Predictions of a model fitted to DFT for possibly hypothetical materials (not first-principles results).

crystal & functional & remark & mass density (ρ) [g/cm3] \\
\hline
a-Ni0.83Si0.17 & ML-r2SCAN meta-GGA & a learned potential made the glass & 8.2 \\